Machine-learning estimates

With ML-r²SCAN+U shifted to the HSE06 gap, we obtain for CrTiPO₆ (P3̄1c) a lowest photon energy with direct absorption coefficient α_dir ≥ 10 μm⁻¹ of 3.9 eV.

With ML-r²SCAN+rVV10 shifted to the HSE06 gap, we obtain for Mg₂Ti(CN₂)N₂ (P6₃/mmc) a lowest photon energy with direct absorption coefficient α_dir ≥ 10 μm⁻¹ of 3.2 eV.

With ML-r²SCAN shifted to the HSE06 gap, we obtain for CaV₈O₂₁ (P1̄) a lowest photon energy with direct absorption coefficient α_dir ≥ 10 μm⁻¹ of 3.3 eV.

Calculations on CsGdCl4 (P-1) with ML-r²SCAN+rVV10 shifted to the HSE06 gap yield a lowest photon energy with direct absorption coefficient α_dir ≥ 10 μm⁻¹ of 6.6 eV.

With ML-r²SCAN+U+rVV10 shifted to the HSE06 gap, we obtain for SrCa₂Fe₆I₈Br₁₆ (C2/m) a lowest photon energy with direct absorption coefficient α_dir ≥ 10 μm⁻¹ of 2.7 eV.

Calculations on C₂₄H₂₀Ca₃N₁₀O₁₀ (P1̄) with ML-r²SCAN+rVV10 shifted to the HSE06 gap yield a lowest photon energy with direct absorption coefficient α_dir ≥ 10 μm⁻¹ of 4.4 eV.

Calculations on Li₂ThSnS₄ (P2/m) with ML-r²SCAN+rVV10 shifted to the HSE06 gap yield a lowest photon energy with direct absorption coefficient α_dir ≥ 10 μm⁻¹ of 3.0 eV.

Calculations on RbBa₂Nb₃O₁₀ (P4/mmm) with ML-r²SCAN shifted to the HSE06 gap yield a lowest photon energy with direct absorption coefficient α_dir ≥ 10 μm⁻¹ of 4.7 eV.

Calculations on C₁₀H₁₂F₂O₂Se (P2₁) with ML-r²SCAN+rVV10 shifted to the HSE06 gap yield a lowest photon energy with direct absorption coefficient α_dir ≥ 10 μm⁻¹ of 5.0 eV.

Calculations on RbSrSbCl₆ (P312) with ML-r²SCAN shifted to the HSE06 gap+SOC yield a lowest photon energy with direct absorption coefficient α_dir ≥ 10 μm⁻¹ of 3.9 eV.

Calculations on Ba₄CoTa₁₀O₃₀ (Imm2) with ML-r²SCAN+U shifted to the HSE06 gap yield a lowest photon energy with direct absorption coefficient α_dir ≥ 10 μm⁻¹ of 5.0 eV.

Calculations on Cs₂MoBr₄Cl₂ (C2/m) with ML-r²SCAN+rVV10 shifted to the HSE06 gap yield a lowest photon energy with direct absorption coefficient α_dir ≥ 10 μm⁻¹ of 2.5 eV.

Calculations on Ti₂CoRhBi₂ (P3̄) with ML-r²SCAN shifted to the HSE06 gap yield a lowest photon energy with direct absorption coefficient α_dir ≥ 10 μm⁻¹ of 1.6 eV.

With ML-r²SCAN shifted to the HSE06 gap, we obtain for Cs₃Rb₂Li₇TeO₁₀ (Pmma) a lowest photon energy with direct absorption coefficient α_dir ≥ 10 μm⁻¹ of 5.7 eV.

With ML-r²SCAN+rVV10 shifted to the HSE06 gap, we obtain for SbPS3 (Pnma) a lowest photon energy with direct absorption coefficient α_dir ≥ 10 μm⁻¹ of 2.4 eV.

With ML-r²SCAN+rVV10 shifted to the HSE06 gap, we obtain for Ba₂YAlS₅ (P1) a lowest photon energy with direct absorption coefficient α_dir ≥ 10 μm⁻¹ of 4.4 eV.